Estimated by a model fitted to DFT

At the ML-predicted HSE06 level, the In(Si)-V(O) associate in Si2N2O (Cmc21, No. 36) shows an E_bind (> 0 is attractive) for In(Si)^-1 + V(O)^0 -> (In(Si)–V(O))^-1 of 1.3 eV.
At the ML-estimated HSE06 level, the complex formed by a H interstitial defect and a vanadium interstitial defect in β-Si3N4 shows an E_bind (> 0 is attractive) for H(i)^-1 + vanadium(i)^-1 -> (H(i)–vanadium(i))^-2 of 0.38 eV.
At the estimated HSE06 level, vanadium (V, which isn't a vacancy) on Si's site next to interstitial Be in 4H-SiC (P63mc) shows an E_bind (> 0 is attractive) for vanadium(Si)^0 + Be(i)^+2 -> (vanadium(Si)–Be(i))^+2 of 0.85 eV.
According to ML-HSE06, the Zn(La)-V(O) associate in hexagonal La2O3 (P-3m1, No. 164) (remark: shallow levels aren't counted) has a transition level ε(-4/-3) measured from the VBM of 5.13 eV.
According to ML-HSE06, the Cl(O)-N(i) associate in theta-Al2O3 (C2/m, No. 12) (remark: shallow levels aren't counted) has a transition level ε(0/+1) measured from the VBM of 2.04 eV.
At the ML-r2SCAN level, migration of the Sb interstitial in CaF2 (Fm-3m, No. 225) (fluorite-type, 1+ charge state) shows a migration barrier of 1.1 eV.
At the ML-estimated HSE06 level, the C(i)-Mn(i) associate in hexagonal BN shows an E_bind (> 0 is attractive) for C(i)^0 + Mn(i)^+1 -> (C(i)–Mn(i))^+1 of 3.13 eV.
According to surrogate HSE06, the Zn(Ga)-Cl(i) associate in hexagonal GaN has an E_bind (> 0 is attractive) for Zn(Ga)^-1 + Cl(i)^-1 -> (Zn(Ga)–Cl(i))^-2 of -0.05 eV.
According to estimated HSE06, the Pd(Si)-Cr(i) associate in c-Si has an E_bind (> 0 is attractive) for Pd(Si)^-1 + Cr(i)^+1 -> (Pd(Si)–Cr(i))^0 of 1.36 eV.
According to ML-HSE06, the Li(Zn)-Y(Zn) associate in ZnGaInO4 (P2/m, No. 10) (ordered arrangement of the alloy atoms) has an E_bind (> 0 is attractive) for Li(Zn)^0 + Y(Zn)^+1 -> (Li(Zn)–Y(Zn))^+1 of 0.19 eV.
At the ML-predicted HSE06 level, the V(O)-Cu(i) associate in monoclinic HfO2 (remark: shallow levels aren't counted) shows a transition level ε(-3/-2) measured from the VBM of 5.59 eV.
According to ML-HSE06, the Ca(Al)-N(i) associate in 2H-AlN has an E_bind (> 0 is attractive) for Ca(Al)^-1 + N(i)^-3 -> (Ca(Al)–N(i))^-4 of -0.8 eV.
According to ML-predicted HSE06, the complex formed by a vanadium substitutional and a C self-interstitial in diamond (C) (remark: shallow levels aren't counted) has a transition level ε(+1/+2) measured down from the CBM of 4.74 eV.
At the ML-estimated r2SCAN level, migration of the Fe interstitial in GeO2 (P42/mnm, No. 136) (rutile, 3+ charge state) shows a migration barrier of 0.74 eV.
According to surrogate HSE06, the Ge(Ti)-V(Ti) associate in anatase (TiO2) has an E_bind (> 0 is attractive) for neutral pair from neutral constituents of 0.33 eV.
At the ML-estimated r2SCAN level, migration of the W interstitial in GaAs (F-43m, No. 216) (zinc-blende, 4+ charge state) shows a migration barrier of 1.73 eV.
According to surrogate r2SCAN, diffusion of the Se(O)-V(O) complex in MgO (Fm-3m, No. 225) (rock-salt, 2+ charge state) has a migration barrier of 2.8 eV.
According to ML-estimated HSE06, the complex formed by Fe replacing Hf and a vanadium interstitial defect in zircon-type HfSiO4 has an E_bind (> 0 is attractive) for neutral pair from neutral constituents of 6.01 eV.
According to ML-HSE06, the Al(In)-H(i) associate in zinc-blende InP has an E_bind (> 0 is attractive) for p-type limit, E_F = E_v of 0.15 eV.
At the estimated HSE06 level, the C(Zr)-Cu(Hf) associate in ordered Hf0.5Zr0.5O2 (Pc, No. 7) (ordered arrangement of the alloy atoms) shows an E_bind (> 0 is attractive) for C(Zr)^+1 + Cu(Hf)^0 -> (C(Zr)–Cu(Hf))^+1 of 1.34 eV.
At the ML-estimated HSE06 level, the Zr(Ga)-Fe(i) associate in beta-Ga2O3 (C2/m, No. 12) shows an E_bind (> 0 is attractive) for Fermi level at the host's own trapped hole's level of -0.78 eV.
At the estimated HSE06 level, the Ta(Sn)-Na(i) associate in rutile SnO2 shows an E_bind (> 0 is attractive) for n-type limit, E_F = E_c of -0.28 eV.
At the ML-HSE06 level, the Mo(Zr)-Re(Si) associate in zircon (ZrSiO4) shows an E_bind (> 0 is attractive) for Mo(Zr)^-1 + Re(Si)^0 -> (Mo(Zr)–Re(Si))^-1 of 0.95 eV.
At the ML-r2SCAN level, migration of the Mg interstitial in ZrO2 (P42/nmc, No. 137) (tetragonal, 2+ charge state) shows a migration barrier of 2.17 eV.
At the surrogate HSE06 level, the N(O)-Nb(Al) associate in rhombohedral AlLaO3 (remark: shallow levels aren't counted) shows a transition level ε(+2/+3) measured from the VBM of 0.98 eV.
According to surrogate r2SCAN, migration of the Ta interstitial in BeO (P63mc, No. 186) (wurtzite, 1+ charge state) has a migration barrier of 1.98 eV.
At the surrogate r2SCAN level, diffusion of the Sc(Si)-V(Si) complex in TiSi2 (Fddd, No. 70) (C54) shows a migration barrier of 1.55 eV.
According to ML-estimated HSE06, the Ag(Ga)-Ge(In) associate in CuAu-type In0.5Ga0.5As (ordered arrangement of the alloy atoms) has an E_bind (> 0 is attractive) for p-type limit, E_F = E_v of 0.29 eV.
At the estimated HSE06 level, the C(O)-N(O) associate in alpha-SnO (P4/nmm, No. 129) (remark: shallow levels aren't counted) shows a transition level ε(+3/+4) measured from the VBM of 0.03 eV.
According to ML-HSE06, migration of the vanadium interstitial in BAs (F-43m, No. 216) (zinc-blende, neutral charge state) has a migration barrier of 2.61 eV.
At the ML-predicted r2SCAN level, Ge migration by the interstitial mechanism in ZnO (P63mc) (wurtzite, charge 0) shows a migration barrier of 0.8 eV.
According to ML-HSE06, migration of the As interstitial in In2O3 (Ia-3, No. 206) (bixbyite, 1+ charge state) has a migration barrier of 1.45 eV.